Formula & Space group & System & Theory & Remark & Result \\
\hline
Ba8RhAg2 & C2/m & - & ML-r²SCAN+rVV10 & - & density of states at the Fermi energy 0.8 per eV per atom \\
Pa$_{2}$S & No. 164 & - & ML-HSE06+D3 & - & ρ$_{calc}$ 13 g/cm³ \\
Rb$_{2}$BGdO$_{4}$ & No. 164 & - & ML-r²SCAN shifted to the HSE06 gap & - & limiting efficiency of a 0.5-micrometre-thick solar cell based on the direct absorption spectrum 0 % \\
Li$_{5}$Ir$_{4}$Cl & No. 10 & - & ML-r²SCAN+rVV10 & - & ρ$_{calc}$ 10 g/cm³ \\
Ca$_{2}$Pt$_{4}$Al$_{3}$Fe & No. 115 & - & ML-r²SCAN & - & lowest plasmon energy ħω_pl 14 eV \\
lithium bifluoride (LiHF$_{2}$) & No. 58 & - & ML-r²SCAN & - & phonon contribution to the Helmholtz free energy (T = 298 K) 84 meV atom⁻¹ \\
MnMo$_{2}$Te$_{2}$Se$_{4}$ & No. 7 & - & ML-r²SCAN+rVV10 & - & shear wave velocity 1.9 km s⁻¹ \\
Zn$_{2}$TeSe & No. 115 & I$_{Te}$ defect, Δμ at the growth limit of lowest defect ΔH$_{f}$ & ML-r²SCAN+rVV10 with HSE06 band edges & further charges may be stable & formation energy at the VBM for charge state -1 3.7 eV \\
CaMg5P4 & P-3m1 & - & ML-r²SCAN and r²SCAN+rVV10 & - & maximum polar LO phonon wavenumber 409 cm⁻¹ \\
CaAl2Ge2Se8 & P-3 & - & ML-r²SCAN & - & hydrostatic pressure coefficient of the energy gap 4 meV/GPa \\
Ga$_{8}$Pd$_{2}$RhAu & No. 15 & - & ML-r²SCAN & - & SOC-corrected formation energy -0.4 eV per atom \\
ZnIn2Te2Se2 & C2 & - & ML-r²SCAN with spin–orbit coupling & - & VB spin splitting 0.2 meV \\
SrAgBiO3 & P21/m & - & ML-r²SCAN+rVV10 and r²SCAN & - & polaronic binding energy of a hole 172 meV \\
Fm-3m CdF2(111) on Fm-3m Cu(111) & - & - & ML-r²SCAN+rVV10 & - & shortest interatomic distance across the interface 2.1 Å \\
Ag$_{2}$CdSiTeS$_{3}$ & No. 8 & - & ML-r²SCAN+rVV10 and r²SCAN & - & conduction-band Fröhlich electron–phonon coupling constant 0.5 \\
Co3Ga2Au & Cmcm & - & ML-r²SCAN & - & total solar absorptance of an opaque surface 40 % \\